ML estimates for real and hypothetical materials (not first-principles results):

We ran ML-r²SCAN on amorphous W32Ta37P11B20 (remark: a learned potential made the glass) and found that its density is 15.09 g cm⁻³.

When amorphous Ge45In36La19 oxide is calculated with ML-r2SCAN+rVV10 (remark: a learned potential made the glass), the density is 5.70 g cm⁻³.

When amorphous Fe0.64Hf0.23Al0.13 alloy is calculated with ML-r²SCAN (remark: a learned potential made the glass), the density is 9.35 g cm⁻³.

We ran ML-r2SCAN+rVV10 on a-In0.12Sb0.16Te0.61Se0.11 (remark: a learned potential made the glass) and found that its density is 5.76 g cm⁻³.

We ran ML-r2SCAN+rVV10 on amorphous Cr76Ga24 oxide (remark: a learned potential made the glass) and found that its density is 4.09 g cm⁻³.

When amorphous Mo0.53Al0.24Si0.04B0.19 alloy is calculated with ML-r²SCAN (remark: a learned potential made the glass), the density is 7.33 g cm⁻³.

We ran ML-r2SCAN+rVV10 on amorphous La73Ba27 oxide (remark: a learned potential made the glass) and found that its density is 5.88 g cm⁻³.

When a-Ge0.04As0.25Se0.71 is calculated with ML-r2SCAN+rVV10 (remark: a learned potential made the glass), the density is 4.33 g cm⁻³.

We ran ML-r2SCAN+rVV10 on amorphous Sn76Al24 oxide (remark: a learned potential made the glass) and found that its density is 6.01 g cm⁻³.

When amorphous Fe0.61Co0.17B0.22 alloy is calculated with ML-r²SCAN (remark: a learned potential made the glass), the density is 7.52 g cm⁻³.

We ran ML-r2SCAN+rVV10 on amorphous In61Sn20W19 oxide (remark: a learned potential made the glass) and found that its density is 6.88 g cm⁻³.

We ran ML-r2SCAN+rVV10 on a-Ge0.07Sb0.25Te0.31S0.37 (remark: a learned potential made the glass) and found that its density is 4.67 g cm⁻³.

When amorphous Zn79Ni12Ga9 oxide is calculated with ML-r2SCAN+rVV10 (remark: a learned potential made the glass), the density is 5.48 g cm⁻³.

When a-Ti0.65Sn0.35O2 is calculated with ML-r2SCAN+rVV10 (remark: a learned potential made the glass), the density is 4.93 g cm⁻³.

When amorphous Fe0.55Cr0.17Si0.05B0.23 alloy is calculated with ML-r²SCAN (remark: a learned potential made the glass), the density is 6.89 g cm⁻³.

When a-AlSiOxNy (Al:Si = 82:18, O:N = 53:47) is calculated with ML-r2SCAN+rVV10 (remark: a learned potential made the glass), the density is 3.07 g cm⁻³.

We ran ML-r2SCAN+rVV10 on a-Si0.53Y0.32Zr0.15O1.84 (remark: a learned potential made the glass) and found that its density is 3.79 g cm⁻³.

We ran ML-r2SCAN+rVV10 on amorphous La70Mo30 oxide (remark: a learned potential made the glass) and found that its density is 6.10 g cm⁻³.

We ran ML-r²SCAN on amorphous Co82Zr6B5Fe7 (remark: a learned potential made the glass) and found that its density is 8.50 g cm⁻³.

We ran ML-r2SCAN+rVV10 on amorphous O39Zr32Ge29 oxide (remark: a learned potential made the glass) and found that its density is 4.51 g cm⁻³.

When amorphous Fe0.72Ge0.19Si0.09 alloy is calculated with ML-r²SCAN (remark: a learned potential made the glass), the density is 7.44 g cm⁻³.

We ran ML-r2SCAN+rVV10 on a-Ta0.82Sn0.1Ge0.05Ti0.03O2.41 (remark: a learned potential made the glass) and found that its density is 7.19 g cm⁻³.

When amorphous Si95Y5 oxynitride with 6% N is calculated with ML-r2SCAN+rVV10 (remark: a learned potential made the glass), the density is 2.42 g cm⁻³.

We ran ML-r2SCAN+rVV10 on a-Nb0.66Sn0.25Y0.09O2.285 (remark: a learned potential made the glass) and found that its density is 4.94 g cm⁻³.